Surrogate-model predictions.

ML-r2SCAN+U run on SrCoPuO6 (P-31c), at 300 K finished: v_median of heat-carrying phonons = 2.5 km/s
ML-r²SCAN run on Mg2P2O7 (P21/c) finished: total intensity of the IR-active modes = 7740 km/mol
ML-r2SCAN+rVV10 run on LaSbZr (#129) finished: ε″ (interband, 3 eV) = 12
ML-r²SCAN run on AlB8NbTa2 (#191) finished: ε″ (interband, 5 eV) = 9
ML-r2SCAN+U run on O7P2VZn (#14), calculated at 300 K finished: frequency at 90% cumulative lattice thermal conductivity = 175 cm-1
ML-r²SCAN run on BaBeC2N4 (#61), calculated at 300 K finished: v_median of heat-carrying phonons = 2.4 km/s
ML-r2SCAN+D4 run on HNd2O2P (#63) (remark: 4f levels left out) finished: estimated minimum direct energy gap = 1.3 eV
ML-r²SCAN run on YPtGa4 (Cmcm) finished: Re(ε) at 633 nm = -4
ML-r2SCAN+rVV10 run on K3PaPo4S4Sc3 (#22) finished: energy of formation including the spin-orbit interaction = -1.5 eV per atom
ML-r²SCAN run on CaNRhTl (#129) finished: T_lum (film thickness 10 nm) = 42 %
ML-r²SCAN run on MnTa7Zr4 (#123) finished: Fermi-level spin polarization magnitude = 0 %
ML-r²SCAN run on BaSe8Ti6 (#147) finished: density ρ = 5.5 g/cm^3